formula, space group, case, method, remark, result
BAsSe3(100) surface, C2, -, ML-r2SCAN+rVV10, -, VBM depth below vacuum 5.58 eV
In(101)/monolayer BiOBr contact, -, -, ML-r2SCAN+rVV10 with HSE06 band edges, this method failed a lab check, n-type Schottky barrier -0.40 eV
interface of In0.5Al0.5As0.875P0.125 with In0.375Al0.3125Ga0.3125As on a (001) GaAs substrate, -, -, ML-HSE06+SOC, this method failed a lab check, valence band offset Ev(In0.5Al0.5As0.875P0.125) − Ev(In0.375Al0.3125Ga0.3125As) -0.15 eV
Y6CoC4, Cmcm, "V_Y (q = 0), Y-rich conditions", ML-DFT (r2SCAN), -, E_form 3.60 eV
ZnCoNi2, Pmmn, -, ML-DFT (PBEsol), -, resistivity ρ at 300 K 4.55 μΩ·cm
amorphous Si91Ta6Ti3 oxide, -, -, ML-DFT (r2SCAN), a learned potential made the glass, estimated energy gap including band tails 4.40 eV
ZrNi3Pd2Se2, P2_1, -, ML-r2SCAN+rVV10, -, estimated bandgap 0.00 eV
CsK2BO3, P-1, -, ML-DFT (r2SCAN), -, estimated bandgap 3.41 eV
Ag7Sb2Au2C3, C2/m, -, ML-r2SCAN+rVV10, -, bulk modulus K 95 GPa
K2WO4(211) surface, I4/mmm, -, ML-DFT (r2SCAN), -, VBM depth below vacuum 5.14 eV
BiInO3/BiYO3 on KNbO3(001), -, -, an ML model of a dielectric-dependent hybrid+SOC, this method failed a lab check, conduction band offset Ec(BiYO3) − Ec(BiInO3) 0.34 eV
amorphous ZrO2/Zr3Cr interface, -, -, ML-DFT (r2SCAN), a learned potential made the glass; this method failed a lab check, EWF 3.71 eV
Sr2CrNpO6, Fm-3m, -, ML-r2SCAN+U, -, CBM effective mass 6.1 m0
SrN2O6(110) (Pa-3) deposited on Si3N4(10-10) (P6_3/m), -, -, ML-r2SCAN+rVV10 with HSE06 band edges, -, valence band offset Ev(SrN2O6) − Ev(Si3N4) -2.68 eV
amorphous Fe59Al16Nb13Ni12 oxynitride with 45% N, -, -, ML-r2SCAN+rVV10, a learned potential made the glass, Young modulus 125 GPa
WSi4(02-21) surface, R-3m, -, ML-r2SCAN+rVV10, -, electron work function 4.76 eV